compound & theory & remark & shift in threshold voltage [V] \\
\hline
amorphous SiO₂/HfO₂ with a mixed-oxide dipole layer (50% Ge, 50% Bi) & ML-DFT-r2SCAN & a learned potential made the glass; this method failed a lab check; the HfO2 is largely crystalline & -0.49 \\
amorphous SiO₂/HfO₂ with a mixed-oxide dipole layer (50% Rb, 50% Sm) & ML-DFT-r2SCAN & a learned potential made the glass; this method failed a lab check; the HfO2 is largely crystalline & -1.26 \\
amorphous SiO₂/HfO₂ with a mixed-oxide dipole layer (75% Rb, 25% Ca) & ML-DFT-r2SCAN & a learned potential made the glass; this method failed a lab check; the HfO2 is largely crystalline & -1.92 \\
amorphous SiO2/HfO2 with an oxide layer of 75% C and 25% Mg & ML-DFT-r2SCAN & a learned potential made the glass; this method failed a lab check; the HfO2 is largely crystalline & -0.54 \\
amorphous SiO₂/HfO₂ with a mixed-oxide dipole layer (75% Th, 25% C) & ML-DFT-r2SCAN & a learned potential made the glass; this method failed a lab check; the HfO2 is largely crystalline & -0.45 \\
amorphous SiO₂/HfO₂ with a mixed-oxide dipole layer (50% Na, 50% W) & ML-DFT-r2SCAN & a learned potential made the glass; this method failed a lab check; the HfO2 is largely crystalline & -1.01 \\
amorphous SiO₂/HfO₂ with a mixed-oxide dipole layer (75% Nb, 25% Gd) & ML-DFT-r2SCAN & a learned potential made the glass; this method failed a lab check; the HfO2 is largely crystalline & -0.19 \\
amorphous SiO2/HfO2 with an oxide layer of 75% Ti and 25% Gd & ML-DFT-r2SCAN & a learned potential made the glass; this method failed a lab check; the HfO2 is largely crystalline & -0.14 \\
amorphous SiO₂/HfO₂ with a mixed-oxide dipole layer (75% Ge, 25% Mo) & ML-DFT-r2SCAN & a learned potential made the glass; this method failed a lab check; the HfO2 is largely crystalline & -0.15 \\
a-SiO₂/SmO_x/a-HfO₂ (3.6×10¹⁴ Sm atoms/cm² in the interlayer) & ML-DFT-r2SCAN & a learned potential made the glass; this method failed a lab check; the HfO2 is largely crystalline & -0.49 \\
amorphous SiO2/HfO2 with an oxide layer of 50% Ba and 50% Yb & ML-DFT-r2SCAN & a learned potential made the glass; this method failed a lab check; the HfO2 is largely crystalline & -0.92 \\
amorphous SiO2/HfO2 with an oxide layer of 75% Th and 25% Hg & ML-DFT-r2SCAN & a learned potential made the glass; this method failed a lab check; the HfO2 is largely crystalline & -0.60 \\
amorphous SiO₂/HfO₂ with a mixed-oxide dipole layer (75% B, 25% Mg) & ML-DFT-r2SCAN & a learned potential made the glass; this method failed a lab check; the HfO2 is largely crystalline & -0.27 \\
amorphous SiO₂/HfO₂ with a mixed-oxide dipole layer (75% Tb, 25% Pr) & ML-DFT-r2SCAN & a learned potential made the glass; this method failed a lab check; the HfO2 is largely crystalline & -0.47 \\
amorphous SiO₂/HfO₂ with a mixed-oxide dipole layer (75% Dy, 25% Nd) & ML-DFT-r2SCAN & a learned potential made the glass; this method failed a lab check; the HfO2 is largely crystalline & -0.44 \\
amorphous SiO₂/HfO₂ with a mixed-oxide dipole layer (50% Tm, 50% W) & ML-DFT-r2SCAN & a learned potential made the glass; this method failed a lab check; the HfO2 is largely crystalline & -0.12 \\
amorphous SiO2/HfO2 with an oxide layer of 75% B and 25% Y & ML-DFT-r2SCAN & a learned potential made the glass; this method failed a lab check; the HfO2 is largely crystalline & -0.23 \\
amorphous SiO₂/HfO₂ with a mixed-oxide dipole layer (50% Ga, 50% La) & ML-DFT-r2SCAN & a learned potential made the glass; this method failed a lab check; the HfO2 is largely crystalline & -0.36 \\
amorphous SiO₂/HfO₂ with a mixed-oxide dipole layer (75% Ho, 25% Sc) & ML-DFT-r2SCAN & a learned potential made the glass; this method failed a lab check; the HfO2 is largely crystalline & -0.30 \\
amorphous SiO₂/HfO₂ with a mixed-oxide dipole layer (75% Be, 25% Mo) & ML-DFT-r2SCAN & a learned potential made the glass; this method failed a lab check; the HfO2 is largely crystalline & 0.08 \\
amorphous SiO₂/HfO₂ with a mixed-oxide dipole layer (50% Ge, 50% V) & ML-DFT-r2SCAN & a learned potential made the glass; this method failed a lab check; the HfO2 is largely crystalline & -0.18 \\
amorphous SiO2/HfO2 with an oxide layer of 75% B and 25% Ga & ML-DFT-r2SCAN & a learned potential made the glass; this method failed a lab check; the HfO2 is largely crystalline & -0.07 \\
amorphous SiO₂/HfO₂ with a mixed-oxide dipole layer (75% Ac, 25% Ge) & ML-DFT-r2SCAN & a learned potential made the glass; this method failed a lab check; the HfO2 is largely crystalline & -0.53 \\
amorphous SiO₂/HfO₂ with a mixed-oxide dipole layer (75% Ba, 25% Li) & ML-DFT-r2SCAN & a learned potential made the glass; this method failed a lab check; the HfO2 is largely crystalline & -1.30 \\